amorphous Al–Si–O–N (38.6 at.% Al, 3.4 at.% Si, 44.7 at.% O and 13.3 at.% N) was studied in ML-r2SCAN+rVV10 (remark: a learned potential made the glass), where its Young's modulus equals 177 GPa.
amorphous Si–Ga–B–O (20.8 at.% Si, 9.3 at.% Ga, 5.7 at.% B and 64.2 at.% O) was studied in ML-r2SCAN+rVV10 (remark: a learned potential made the glass), where its Young's modulus equals 56 GPa.
Within ML-r2SCAN+rVV10, amorphous In–Zn–Si–O (26.6 at.% In, 13.5 at.% Zn, 2.1 at.% Si and 57.7 at.% O) (remark: a learned potential made the glass) is found to have a Young's modulus of 102 GPa.
Within ML-r2SCAN+rVV10, amorphous Y–Zr–Hf–O (23.9 at.% Y, 7.5 at.% Zr, 6 at.% Hf and 62.7 at.% O) (remark: a learned potential made the glass) is found to have a Young's modulus of 124 GPa.